Predictions of a model fitted to DFT for real and hypothetical materials (not first-principles results).

ML-r2SCAN run on Pb3Zn3(TeO6)(PO4)2 (P321) finished: mean energy of the longitudinal polar phonons = 36.7 meV
ML-r2SCAN run on LaY2B6 (R-3m) finished: elastic constant C44 = 127.4 GPa